Machine-learning estimates, not calculations

[surrogate r²SCAN+rVV10] TaMoN(001) [P4/nmm] grown on HoRh(111) [Pm-3m]: separation work = 2.25 J/m^2
[surrogate r²SCAN+rVV10] BaNb4O6(001) [P4/mmm] grown on SrHg(100) [Pm-3m]: separation work = 1.48 J/m^2